Estimates for ideal, clean interfaces

estimated r2SCAN+rVV10 gives I41/a SrWO4(112) on I41/a CaWO4(001) a work of separation W_sep of 0.92 J/m2.